Source of all values: a machine-learned model estimating the named method's output, not calculations or measurements. Some random noise has been added.

For the binding energy of the complex (positive if bound) for neutral pair from neutral constituents of the scandium–scandium complex (Sc_{Ga}–Sc_{Ga}) in zinc-blende GaSb, ML-estimated HSE06 yields 0.5 eV.
For a single Ag interstitial added to a cluster of three Te substituted next to a vacancy in diamond cubic Si (Fd-3m), the ML-estimated HSE06 trapping energy (energy released when the neutral cluster binds one more neutral interstitial) is 2.19 eV.
ML-estimated HSE06 puts the association energy for neutral pair from neutral constituents (positive if bound) for the Nbᵢ–C_{P} pair in indium phosphide (InP) at 2.1 eV.
Question: For In(101)/Al-terminated LiAlO2(101) with 9.6 atoms/nm² of O between film and substrate (remark: this method failed a lab check: a work of adhesion's change between two substrates), what is the work of separation after relaxation in ML-estimated r²SCAN+rVV10? Answer: 2.4 J/m^2.
In this work, the interstitial binding energy (relative to the existing neutral cluster and a distant neutral interstitial, positive if bound) for an extra Ni atom between lattice sites added to a monovacancy with two Al substituted in its first shell in Ge (germanium) at the ML-estimated HSE06 level is 2.5 eV.
If you need the bulk-to-interface transfer energy (dopant energy at the best interface site minus that in the semiconductor) for YSi (CrB type) on SiGe(100) with Te on a host lattice site at the interface (remark: an idealized interface), ML-estimated r²SCAN gives about -2.8 eV.
Modelling the complex formed by Li on a lattice site and a Zr interstitial in diamond cubic silicon (Fd-3m) with ML-estimated HSE06, one finds that the binding energy of the complex for neutral pair from neutral constituents (> 0 is attractive) is about 3.13 eV.
Applied to the ScGe/Si(110) interface with a substitutional B atom (remark: an idealized interface), ML-estimated r²SCAN gives the interfacial segregation energy as about -1.2 eV.
Property: segregation energy (dopant energy at the best interface site minus that inside the semiconductor); system: an interface between CaGe and Si(110) containing the P_Si substitutional defect (remark: an idealized interface); ML-estimated r²SCAN value: about -1.47 eV.
Result for LaB6(111) covered first with 10.1 N atoms per square nanometre and then with Al(111) (remark: this method has passed no lab check, and failed one on pairs that react), ML-estimated r²SCAN+rVV10 level, interfacial work of separation (both surfaces relaxed, impurity retained by the one that binds it more strongly): 1.5 J/m^2.
